A fitted model's guesses for known or invented materials (not calculations)

When CoCd on a-Al2O3 is calculated with ML-DFT (r2SCAN) (remark: a learned potential made the glass), the work per unit area to separate the interface without relaxation is 0.49 J/m².

When HgSb2 (space group P-3m1) is calculated with ML-DFT (r2SCAN) (remark: without LO-TO splitting), the maximum zone-center phonon frequency (no LO-TO splitting) is 150 cm-1.